Formula & Symmetry & Theory & Remark & Maximum zone-center phonon frequency (no LO-TO splitting) [1/cm] \\
\hline
silver orthoarsenate & P1 & ML-DFT (r2SCAN) & without LO-TO splitting & 800 \\